Surrogate-model predictions

ML-HSE06 gives the C–O complex (C_i–O_i) in sapphire (Al2O3) a binding energy of the complex for E_F = E_v + E_g/2 (isolated defects minus complex) of 2.29 eV.

estimated HSE06 gives the Ag–Pd complex (Ag_Si–Pd_Si) in Si-I (remark: shallow levels aren't counted) a (1+/0) CTL above the VBM of 0.32 eV.

ML-predicted HSE06 predicts that a vacancy of C next to interstitial F in C (space group Fd-3m) has a binding energy of the complex for (V_C-F_i)′′ formed from V_C′ + F_i′ (isolated defects minus complex) of 2.84 eV.

surrogate HSE06 predicts that Lu on Mg's site next to interstitial Cr in MgO (space group Fm-3m) has a binding energy of the complex for (Lu_Mg-Cr_i)• formed from Lu_Mg• + Cr_i× (isolated defects minus complex) of 0.39 eV.

ML-estimated r2SCAN gives diffusion of interstitial Ru in cubic BN (space group F-43m) (zinc-blende, q=+2) a migration barrier of 3.27 eV.

ML-predicted r2SCAN gives diffusion of Cd-site B via Cd vacancies in cubic CdTe (space group F-43m) (zinc-blende, q=-1) a migration barrier of 1.99 eV.

ML-HSE06 predicts that the Ga–Ta complex (Ga_Ge–Ta_Ge) in rutile GeO2 has a binding energy of the complex for E_F = E_v + E_g/2 (isolated defects minus complex) of 0.5 eV.

estimated HSE06 predicts that the Al–Li complex (Al_Ga–Li_In) in monoclinic GaInO4Zn (space group P2/m) (modeled as an ordered alloy) has a binding energy of the complex for neutral defects (isolated defects minus complex) of 0.04 eV.

ML-predicted HSE06 predicts that the Ga–Cu complex (Ga_Zr–Cu_i) in zircon-type O4SiZr (remark: shallow levels aren't counted) has a (0/2-) CTL above the VBM of 5.5 eV.

ML-estimated HSE06 predicts that the Y–N complex (Y_Hf–N_i) in monoclinic HfO2 (space group P21/c) (remark: shallow levels aren't counted) has a (2+/1+) CTL above the VBM of 1.24 eV.

surrogate HSE06 predicts that the S–vacancy complex (S_Si–V_Si) in zincblende Si0.5Ge0.5 (modeled as an ordered alloy) (remark: shallow levels aren't counted) has a (0/1-) CTL above the VBM of 0.7 eV.

ML-HSE06 predicts that Al on Si's site next to Te on C's site in 4H-SiC (space group P63mc) has a binding energy of the complex for (Al_Si-Te_C)′ formed from Al_Si′ + Te_C× (isolated defects minus complex) of 0.43 eV.